Surrogate-model predictions

Task: estimate the ML-HSE06 result for Ca on B's site next to Si on B's site in cubic BN (remark: shallow levels aren't counted).
Answer: transition level below conduction band (+1/0) 5.09 eV

Task: estimate the ML-predicted HSE06 result for a nearest-neighbor pair of a Co interstitial and Ti substituting for Hf in monoclinic HfO2 (remark: shallow levels aren't counted).
Answer: transition level below conduction band (+2/+1) 2.96 eV

Task: estimate the ML-estimated HSE06 result for Cd on Si's site next to Sr on Si's site in beta-Si3N4 (remark: shallow levels aren't counted).
Answer: transition level below conduction band (-2/-3) 3.17 eV

Q: What does ML-estimated HSE06 give for a nearest-neighbor pair of a Mn_i interstitial and S replacing a Ge atom in alpha-Ge (remark: shallow levels aren't counted)?
A: The +1/0 thermodynamic level below the CBM is 0.03 eV.

Task: estimate the ML-estimated HSE06 result for a complex of a P_O substitution and a Cr_i interstitial in hexagonal La2O3 (remark: shallow levels aren't counted).
Answer: transition level below conduction band (+3/+1) 2.86 eV

Task: estimate the surrogate HSE06 result for Mn on Ti's site next to a vacancy of Ti in rutile TiO2 (remark: shallow levels aren't counted).
Answer: +2/+1 level below the conduction band minimum 2.96 eV

Task: estimate the surrogate HSE06 result for one Ge atom in place of a host B atom and the Cl_As substitutional defect on neighbouring sites in zinc-blende BAs (remark: shallow levels aren't counted).
Answer: distance of the 0/-1 level below the conduction band 0.07 eV

Q: What does ML-HSE06 give for the C_Mg-H_i complex in MgO in Fm-3m (remark: shallow levels aren't counted)?
A: The +1/-1 transition level relative to the CBM (downward) is 1.9 eV.

Q: What does ML-predicted HSE06 give for P occupying one N site next to substitutional Mg on the Al site in wurtzite AlN (remark: shallow levels aren't counted)?
A: The E_C − ε(+1/0) is 4.39 eV.

Task: estimate the estimated HSE06 result for Li at a site normally held by Al as a nearest neighbour of the C-on-O substitution in α-Al2O3 (remark: shallow levels aren't counted).
Answer: -2/-3 level below the conduction band minimum 2.94 eV

Task: estimate the surrogate HSE06 result for the As_O-Si_N complex in orthorhombic Si2N2O (remark: shallow levels aren't counted).
Answer: +1/0 thermodynamic level below the CBM 4.48 eV

Task: estimate the estimated HSE06 result for a complex of Ti on the Ga sublattice and one F atom in place of a host As atom at nearest-neighbour separation in zinc-blende GaAs (remark: shallow levels aren't counted).
Answer: -1/-2 transition level relative to the CBM (downward) 0.03 eV

Task: estimate the estimated HSE06 result for the Cl_Si-In_Si pair in diamond cubic Si in Fd-3m (remark: shallow levels aren't counted).
Answer: E_C − ε(+2/+1) 0.55 eV

Task: estimate the estimated HSE06 result for a complex of substitutional P on the Al sublattice and an Al atom at an interstitial site in zinc-blende AlAs in F-43m (remark: shallow levels aren't counted).
Answer: depth of the +3/+1 level below the CBM 1.43 eV

Task: estimate the estimated HSE06 result for the Nb_Ga-Li_i complex in β-Ga2O3 (remark: shallow levels aren't counted).
Answer: transition level below conduction band (+3/+2) 1.72 eV

Task: estimate the estimated HSE06 result for substitutional Ag on the Zn site and a vacant O site on neighbouring sites in wurtzite ZnO in P63mc (remark: shallow levels aren't counted).
Answer: energy of the +1/-1 transition below the conduction band bottom 0.52 eV

Task: estimate the surrogate HSE06 result for one Sc atom in place of a host Sn atom immediately neighbouring F occupying one O site in rutile SnO2 in P42/mnm (remark: shallow levels aren't counted).
Answer: distance of the +2/+1 level below the conduction band 2.78 eV